Learned estimates of DFT results

[ML-r2SCAN] Sr6Ba2SeS3O4 [P-1, triclinic]: hole effective mass m_h* = 1.58 m₀
[ML-r2SCAN+rVV10] Cd17Rb2Te3Se2S13 [P42/m, tetragonal]: electron effective mass m* = 0.195 m₀
[ML-r2SCAN with hybrid band edges] amorphous Ca0.8Y0.2O1.1 on GaN (remark: a learned potential made the glass; this method failed a lab check): conduction-band offset (Ca0.8Y0.2O1.1 minus GaN) = 1.10 eV
[ML-r2SCAN] AlRbSb4O9 [Pmmn, orthorhombic]: hole effective mass m_h* = 2.62 m₀
[ML-PBEsol] FeCr3Mn2Si6 [P21, monoclinic]: room-temperature resistivity = 116 μΩ·cm
[ML-r2SCAN] Ca15InSn5Bi3Sb9 [P4mm]: predicted energy band gap = 0.00 eV
[ML-r2SCAN+rVV10] Na2BeTe2 [Ibam]: modulus of rigidity = 14.0 GPa
[ML-r2SCAN with HSE06 band edges] Ta3VPb6O16 [P-4m2], Pb on V's site, in the growth that favours it most (remark: further charges may be stable): defect formation energy at mid-gap = 1.36 eV
[ML-r2SCAN] PdSnGa2Np [P31m, trigonal]: formation energy from the elements = -0.52 eV atom⁻¹
[ML-r2SCAN] Be2CaSe3 [Immm, orthorhombic]: high-frequency relative permittivity = 5.91
[ML-r2SCAN+rVV10] amorphous Al81W19 oxynitride with 82% N (remark: a learned potential made the glass): mass density (ρ) = 4.76 g/cc
[ML-PBEsol] Cu10Ge3 [P63, hexagonal]: room-temperature resistivity = 13.9 μΩ·cm
[ML-r2SCAN] ordered CaZr0.5Ti0.5PbO5 [P-1, triclinic]: r2SCAN-calculated ε_inf = 4.80
[ML-r2SCAN+rVV10] amorphous La9Se47W44 (remark: a learned potential made the glass): mass density (ρ) = 9.76 g/cc
[ML-r2SCAN, quasi-harmonic to first order] HoTaO4 [P2/c]: direction-averaged linear expansion coefficient α_L(300 K) computed with the r2SCAN functional = 7.1 10⁻⁶/K
[ML-r2SCAN+rVV10] Cr2S6O21 [P-1, triclinic], (0 1 1)-oriented surface, from the bulk band edges: E_vac − E_VBM = 8.95 eV
[ML-HSE06] Zn3Te2Se [Cc, monoclinic], Mo substitutional on Zn (remark: further charges may be stable): E(0/-) - E_VBM = 1.85 eV
[ML-r2SCAN+U] PdFe2KBr8 [Cm, monoclinic]: electron effective mass m* = 3.8 m₀
[ML-HSE06] Ta32ZnBa7O88 [P312, trigonal]: predicted energy band gap = 5.00 eV
[ML-HSE06 on a learned potential's paths] Cs2UO4 (cesium monouranate) [I4/mmm, tetragonal], diffusion of interstitial O, path: the easiest: activation barrier for hopping = 1.53 eV
[ML-r2SCAN] Nb4Ta4CdO21 [P2/c, monoclinic], (1 0 0)-oriented surface: E_vac − E_VBM = 7.73 eV
[ML-PBE0] GaOF [Pnma, orthorhombic]: predicted energy band gap = 5.84 eV
[ML-r2SCAN+rVV10] amorphous Y0.59Si0.41OxNy (N/(N+O) = 0.1) (remark: a learned potential made the glass): E-modulus = 105 GPa
[ML-r2SCAN+D3] amorphous Ge38S39Sb23 (remark: a learned potential made the glass): predicted band gap excluding tail states = 1.28 eV
[ML-r2SCAN] YRh on top of InP(001): specific interface energy γ_i = -0.66 J m-2
[ML-HSE06] GaKGe2O6 [C2/c, monoclinic], neutral missing O atom, in the oxygen-rich limit: E_f = 3.34 eV
[ML-r2SCAN+U] Bi4Y3LaO12 [Pm, monoclinic]: electron effective mass m* = 0.77 m₀
[ML-r2SCAN] Ca2CdH6Pb3O12 [Pbcn, orthorhombic]: formation energy from the elements = -1.44 eV atom⁻¹
[ML-r2SCAN] Os on top of InGaP2(001): specific interface energy γ_i = 1.50 J m-2
[ML-r2SCAN with HSE06's shift] amorphous Ge26Nb19S28Se27 (remark: a learned potential made the glass; this method failed a lab check): predicted optical band gap (Tauc) = 1.45 eV
[ML-r2SCAN] GaIrNiMg [F-43m, cubic], (3 1 1)-oriented surface: E_surf = 1.64 J m-2
[ML-r2SCAN+U] VPdSr6O8 [P3, trigonal], T/K = 300: isotopically pure lattice thermal conductivity = 2.39 W m⁻¹ K⁻¹